SrCaP3O2N5 in P21/c, O on N's site, in the growth that favours it most / ML-r2SCAN with HSE06 band edges (remark: further charges may be stable) / midgap formation energy 1.31 eV
In0.75Al0.25P/Zn0.875Cd0.125S0.5Te0.5 on GaAs(001) / ML-HSE06+SOC (remark: this method failed a lab check) / valence band offset (In0.75Al0.25P relative to Zn0.875Cd0.125S0.5Te0.5) -0.18 eV
CsNdSe2 in R-3m, As on Se's site / ML-HSE (remark: further charges may be stable; 4f levels left out) / (0/-) level relative to the valence band maximum 1.06 eV
nickel monoaluminide (110)/sodium chloride (110) interface / ML-r2SCAN+rVV10 (remark: this method failed a lab check) / W_sep 0.39 J m-2
β-Ga1.5In0.5O3/β-In0.5Al0.5GaO3 heterojunction on a (001) β-Sc0.75In0.5Ga0.75O3 substrate / an ML model of a dielectric-dependent hybrid+SOC (remark: this method failed a lab check) / valence band offset (β-In0.5Ga1.5O3 relative to β-Al0.5In0.5GaO3) -0.13 eV
monolayer BiOCl on VTe2 / ML-r2SCAN+rVV10 / unrelaxed work of adhesion 0.22 J m-2
Cs6In4O9 in No. 50 / ML-HSE / predicted band gap 3.35 eV
KMnClO3F3 in No. 14 / ML-r2SCAN+U / hole mass 15.2 m_e
Al3MoO6 in No. 206 / ML-r2SCAN+U / conduction-band effective mass 1.21 m_e
Ga0.0625In0.9375As/gallium phosphide heterojunction on a (001) InP substrate / ML-HSE06+SOC (remark: this method failed a lab check) / valence band offset (In0.9375Ga0.0625As relative to GaP) 0.20 eV
SmSi3B3O9 in No. 2 / ML-HSE (remark: without LO-TO splitting) / highest phonon wavenumber at q = 0 (without LO–TO splitting) 1492 cm⁻¹
Pb2FeSbO6 in No. 2 / ML-r2SCAN+U / conduction-band effective mass 2.67 m_e